tetragonal Ca<sub>2</sub>Ni<sub>4</sub>SbP<sub>3</sub> (P-4m2) by ML-DFT-r2SCAN → free-carrier plasma frequency 4.0 eV
hexagonal Sr<sub>3</sub>Ga<sub>2</sub>Al<sub>3</sub> (P6<sub>3</sub>/mmc) by ML-DFT-r2SCAN → free-carrier plasma frequency 2.8 eV
tetragonal AlCuIn<sub>5</sub> (P4/mmm) by ML-DFT-r2SCAN → free-carrier plasma frequency 7.9 eV
rhombohedral Mg<sub>2</sub>CBi<sub>2</sub> (R-3m) by ML-r2SCAN+rVV10 → free-carrier plasma frequency 6.0 eV
hexagonal La<sub>10</sub>In<sub>3</sub>Sb<sub>3</sub> (P-62m) by ML-DFT-r2SCAN → free-carrier plasma frequency 1.5 eV
cubic Bi<sub>3</sub>Te<sub>2</sub>Mo<sub>8</sub>S<sub>16</sub> (P-43m) by ML-r2SCAN+rVV10, from the Fermi surface → average plasma frequency 0.8 eV
monoclinic BiZnSe<sub>3</sub> (P2<sub>1</sub>/m) by ML-r2SCAN+rVV10 → free-carrier plasma frequency 2.0 eV
triclinic CaAu<sub>6</sub>Sn (P-1) by ML-DFT-r2SCAN → free-carrier plasma frequency 4.9 eV
tetragonal Ca<sub>2</sub>Ni<sub>2</sub>BiMoO<sub>8</sub> (P-4m2) by ML-DFT-r2SCAN → free-carrier plasma frequency 1.5 eV
CsNaY2SbAsS (I4/mmm) by ML-r2SCAN+rVV10 → free-carrier plasma frequency 1.4 eV
BaPt2GeSb (P21/m) by ML-DFT-r2SCAN → free-carrier plasma frequency 4.1 eV
monoclinic Pt<sub>3</sub>SnBi<sub>5</sub> (P2/m) by ML-DFT-r2SCAN → free-carrier plasma frequency 4.0 eV
tetragonal Ba<sub>3</sub>Fe<sub>2</sub>ZrO<sub>9</sub> (I4/mmm) by ML-r2SCAN+U → free-carrier plasma frequency 2.0 eV
monoclinic Si<sub>4</sub>PdAl (C2/c) by ML-DFT-r2SCAN → free-carrier plasma frequency 3.8 eV
rhombohedral LaTl<sub>4</sub>S<sub>8</sub> (R-3m) by ML-DFT-r2SCAN → free-carrier plasma frequency 1.7 eV
Ca8Ag8Pt5Rh3 (I4/mmm) by ML-DFT-r2SCAN → free-carrier plasma frequency 3.0 eV
monoclinic Sr<sub>4</sub>Ni<sub>8</sub>Sn<sub>3</sub>Ge<sub>2</sub>S<sub>3</sub> (P2<sub>1</sub>/m) by ML-DFT-r2SCAN → free-carrier plasma frequency 2.9 eV
tetragonal Ni<sub>4</sub>Zn (I4/mmm) by ML-DFT-r2SCAN → free-carrier plasma frequency 5.7 eV
tetragonal Hg<sub>8</sub>In (I4/mmm) by ML-DFT-r2SCAN → free-carrier plasma frequency 6.9 eV
orthorhombic ZrVRu (Imma) by ML-r2SCAN, from the Fermi surface → average plasma frequency 4.0 eV
rhombohedral LaP₂Ti (R-3m) by ML-DFT-r2SCAN → r2SCAN plasma frequency 3.6 eV
monoclinic Ag<sub>4</sub>Au<sub>2</sub>Si (C2/m) by ML-DFT-r2SCAN → free-carrier plasma frequency 5.7 eV
cubic MnSi (manganese monosilicide) (P2<sub>1</sub>3) by ML-DFT-r2SCAN → free-carrier plasma frequency 2.5 eV
rhombohedral BaLa<sub>2</sub>Ru (R3m) by ML-DFT-r2SCAN → free-carrier plasma frequency 1.9 eV